Properties predicted by machine learning for possibly hypothetical materials:

Crystal	Space group	Case	Theory	Remark	Acceptor level (0/1-) above Ev [eV]
Cu6As4S9	P1	N on S's site	ML-r2SCAN with HSE06 band edges	further charges may be stable	0.00